Properties predicted by machine learning for known or invented materials (not simulated directly).

ML-r2SCAN+rVV10 predicts that rhombohedral Ge2VSe4 (#166) has an inverse volume compressibility of 34 GPa.